Estimates for ideal, clean interfaces

| formula | method | remark | work of separation [J/m²] |
|---|---|---|---|
| tetragonal Zr2Ni (101) on orthorhombic LiC (101) | ML-predicted r2SCAN+rVV10 | this method failed a lab check: work of separation | 1.91 |
| cubic LaMg (100) on hexagonal Co (10-10) | ML-predicted r2SCAN+rVV10 | - | 3.48 |
| Ir (001) on top of Al2SiO5 (001) | ML-predicted r2SCAN+rVV10 | this method failed a lab check: a work of adhesion's change between two substrates | 1.28 |
| Chevrel-phase Mo3Te4 (01-12) on pyrochlore Ca2Ta2O7 (110) | ML-predicted r2SCAN+rVV10 | this method failed a lab check: work of separation | 0.56 |
| cubic ScB12 (100) on β-WP2 (010) | ML-predicted r2SCAN+rVV10 | - | 1.91 |
| α-Pt2Si (100) on tetragonal CrO2 (100) | ML-predicted r2SCAN+rVV10 | - | 1.39 |
| cubic LuRh2 (100) on rhombohedral PrAlO3 (11-20) | ML-predicted r2SCAN+rVV10 | this method failed a lab check: work of separation | 2.03 |
| tetragonal Mo5Si3 (101) on hexagonal Pd2Si (11-21) | ML-predicted r2SCAN+rVV10 | - | 3.78 |
| Pnma PbCl2(100) on Fm-3m GeTe(100) | ML-predicted r2SCAN+rVV10 | - | 0.27 |
| fluorite-type DyH2 (111) on rhombohedral Tl2O (0001) | ML-predicted r2SCAN+rVV10 | this method failed a lab check: work of separation | 0.84 |
| orthorhombic PtO2 (010) on perovskite YScO3 (100) | ML-predicted r2SCAN+rVV10 | - | 2.01 |
| I4/mmm Pt2Si(100) on R32 Ni3S2(01-12) | ML-predicted r2SCAN+rVV10 | - | 2.96 |
| AlB2-type YSi2 (10-11) on monoclinic ZrSe3 (001) | ML-predicted r2SCAN+rVV10 | this method failed a lab check: work of separation | 0.66 |
| I4/mcm Zr2Ni(110) on F-43m GaSb(100) | ML-predicted r2SCAN+rVV10 | this method failed a lab check: work of separation | 3.19 |
| Pt (111) on top of YAlO3 (001) | ML-predicted r2SCAN+rVV10 | this method failed a lab check: a work of adhesion's change between two substrates | 1.47 |
| orthorhombic RuB2 (100) on tetragonal CdAs2 (100) | ML-predicted r2SCAN+rVV10 | this method failed a lab check: work of separation | 1.65 |
| hexagonal La (0001) on orthorhombic CrB (111) | ML-predicted r2SCAN+rVV10 | - | 3.14 |
| I4/mmm Cs2HgO2(101) on Pnma TlAgTe(001) | ML-predicted r2SCAN+rVV10 | - | 0.43 |
| hexagonal Nd (0001) on D88 Ti5Si3 (0001) | ML-predicted r2SCAN+rVV10 | - | 2.79 |
| cubic V3Si (110) on orthorhombic ThSe2 (100) | ML-predicted r2SCAN+rVV10 | this method failed a lab check: work of separation | 2.22 |
| tetragonal FeNi (101) on bcc Mo (110) | ML-predicted r2SCAN+rVV10 | - | 4.95 |
| Zr (0001) on top of CaTiO3 (001) | ML-predicted r2SCAN+rVV10 | this method failed a lab check: a work of adhesion's change between two substrates | 2.39 |
| A15 Nb3Au (100) on face-centered cubic Ni (111) | ML-predicted r2SCAN+rVV10 | - | 4.08 |
| antifluorite Ir2P (100) on α-Al (110) | ML-predicted r2SCAN+rVV10 | - | 5.68 |
| Sn (100) on top of baddeleyite-type ZrO2 (−111) | ML-predicted r2SCAN+rVV10 | this method failed a lab check: a work of adhesion's change between two substrates | 0.56 |
| I41/amd YPO4(110) on P4/nmm BaHfN2(001) | ML-predicted r2SCAN+rVV10 | - | 0.52 |
| delafossite PtCoO2 (0001) on cubic CuI (110) | ML-predicted r2SCAN+rVV10 | this method failed a lab check: work of separation | 2.24 |
| MoSi2-type TaNi2 (112) on hexagonal ZrNi3 (0001) | ML-predicted r2SCAN+rVV10 | - | 4.21 |
| orthorhombic IrSi (010) on tetragonal Sr2ZnN2 (110) | ML-predicted r2SCAN+rVV10 | this method failed a lab check: work of separation | 2.16 |
| hexagonal Hf (10-10) on SnSe (100) (Pnma) | ML-predicted r2SCAN+rVV10 | this method failed a lab check: work of separation | 2.29 |
| bcc K (100) on hexagonal Ta2GaC (0001) | ML-predicted r2SCAN+rVV10 | - | 0.96 |
| R-3m CdCl2(0001) on P-3m1 Sm2O2S(0001) | ML-predicted r2SCAN+rVV10 | - | 0.5 |